Surrogate-model predictions

ferroelectric orthorhombic HfO2, vacancy–As defect pair (V_Hf–As_Hf) by surrogate HSE06 => pairing energy (positive means attraction) for neutral defects 2.9 eV